## RbNbTeO6 (Imma)
ML-DFT (r2SCAN) results
high-frequency relative permittivity: 4.1

## rhombohedral W5Se4S6 (R3m)
ML-DFT (r2SCAN) results
high-frequency relative permittivity: 11

## orthorhombic actinium lithium selenide (AcLiSe2) (P222_1)
ML-DFT (r2SCAN) results
r2SCAN-calculated ε_inf: 5.8

## triclinic barium uranium neptunium oxide (Ba2UNpO6) (P-1)
ML-hybrid DFT (HSE06) results
high-frequency relative permittivity: 4.6

## trigonal strontium cadmium tantalum oxide (Sr3CdTa2O9) (P-3m1)
ML-hybrid DFT (HSE06) results
high-frequency relative permittivity: 3.9

## tetragonal silver mercury gallium sulfide (AgHg2GaS4) (I-42m)
ML-DFT (r2SCAN) results
high-frequency relative permittivity: 8

## monoclinic Ba3AsN (C2/m)
ML-r²SCAN and r²SCAN+rVV10 results
high-frequency relative permittivity: 9

## tetragonal yttrium indium aluminum phosphide (YIn23Al8P32) (P-42m)
ML-DFT (r2SCAN) results
r2SCAN-calculated ε_inf: 9